According to ML-HSE, monoclinic AgFe2Cl8 (C2/m, No. 12) has an estimated VBM–CBM gap of 1.24 eV. At the ML-RPBE level, the (100) surface plane of monoclinic La3Pd7Ga4 (C2/m, No. 12) shows a C adsorption energy (RPBE) of 2.95 eV. At the ML-r²SCAN level, LaNi3 deposited on O-terminated diamond(100) shows an interface energy per unit area of -4.46 J/m2. According to ML-r²SCAN, monoclinic AgBePS4 (Pc, No. 7) has a static dielectric constant of 8.0.